ML-HSE06+SOC predicts that GaAs0.5P0.5/In0.375Al0.625P on GaAs(001) (remark: this method failed a lab check) has a hole barrier from the first layer into the second of 0.7 eV.
ML-DFT (r2SCAN) predicts that amorphous Ir42Ca44Co14 (remark: a learned potential made the glass) has a density of 7.6 g/cm³.
ML-HSE06+SOC predicts that In0.5Ga0.5As0.9375Sb0.0625/Cd0.1875Mg0.8125S0.4375Se0.5625 grown on InP(110) (remark: this method failed a lab check) has an electron barrier from the first layer into the second of 0.7 eV.
ML-DFT (r2SCAN) gives orthorhombic Sn2CoZnAl7La3 in No. 62 a bulk modulus of 75 GPa.
ML-r2SCAN+U+rVV10 gives triclinic GaInNbCsH4Cl16 in No. 2 an electron effective mass of 11 m_e.
ML-DFT (r2SCAN) gives orthorhombic Nb2Ba2TeO10 in No. 69 a hole mass of 3 m_e.
ML-DFT (r2SCAN) gives monoclinic Al2PdLa2 in No. 12 a shear modulus of 19 GPa.
ML-r2SCAN+U and HSE06 predicts that Fe2Ir2N3H3F5 in C2/c has a static dielectric constant of 9.
ML-r2SCAN+rVV10 gives 1L-SnSe2 supported on Sb(0001) a unrelaxed work of separation of 0.3 J/m².
ML-DFT (r2SCAN) predicts that largely disordered AlZr deposited on a-ZrO2, interfacial oxygen 2 nm⁻² (remark: a learned potential made the glass; this method failed a lab check) has an effective work function of 3.6 eV.
ML-r2SCAN+rVV10, quasi-harmonic to first order gives monoclinic CsSiTe2 in No. 12 a mean linear thermal expansion at 300 K by r2SCAN of 29 10⁻⁶/K.
ML-DFT (r2SCAN) gives trigonal Bi4As2Se3 in No. 164 a mean lattice thermal conductivity with one isotope of each element at 300 K by the Boltzmann equation in r2SCAN of 1.6 W/(m K).